Ba4In2Te2Se5 in P4/mbm, Sn on In's site | ML-DD-RSH-CAM (remark: further charges may be stable) | transition level above valence band (+1/0) 1.81 eV
Ba2ScNbO6 in P21/c, #14, vacant O site (Va_{O}) | ML-hybrid DFT (HSE06) (remark: further charges may be stable) | transition level above valence band (+1/0) 4.06 eV
Ge4Te9 in Pca21, Br on Te's site | ML-r2SCAN+rVV10 with HSE06 band edges (remark: further charges may be stable) | transition level above valence band (+1/0) 0.75 eV
ordered CdTe0.25Se0.75 in Pmm2, #25, In atom occupying a Cd lattice site (In_{Cd}) | ML-hybrid DFT (HSE06) (remark: further charges may be stable) | transition level above valence band (+1/0) 1.29 eV
Hf3SnO8 in P-1, #2, native Hf interstitial (Hf_{i}) | ML-DD-RSH-CAM (remark: further charges may be stable) | transition level above valence band (+1/0) 5.04 eV
SrSiN2 in P21/c, #14, Nd atom occupying a Sr lattice site (Nd_{Sr}) | ML-r2SCAN with HSE06 band edges (remark: further charges may be stable; 4f levels left out) | transition level above valence band (+1/0) 3.19 eV
SiH26Pb2C15S2O21 in Cmcm, #63, native C interstitial (C_{i}) | ML-r2SCAN with HSE06 band edges (remark: further charges may be stable) | transition level above valence band (+1/0) 1.95 eV
Cr2O3(AsO4)2 in Pnma, #62, N atom occupying an O lattice site (N_{O}) | ML-hybrid DFT (HSE06) (remark: further charges may be stable) | transition level above valence band (+1/0) 1.16 eV
manganese(II) pyroarsenate in C2, #5, native O interstitial (O_{i}) | ML-r2SCAN with HSE06 band edges (remark: further charges may be stable) | transition level above valence band (+1/0) 1.04 eV
Sr2PF in Fd-3m, #227, S atom occupying a P lattice site (S_{P}) | ML-hybrid DFT (HSE06) (remark: further charges may be stable) | transition level above valence band (+1/0) 2.03 eV
TiCoSb in F-43m, interstitial H | ML-r2SCAN with HSE06 band edges (remark: further charges may be stable) | transition level above valence band (+1/0) 1.38 eV
MgHgSn2P4 in I-4, Sb on Sn's site | ML-r2SCAN with HSE06 band edges (remark: further charges may be stable) | transition level above valence band (+1/0) 1.31 eV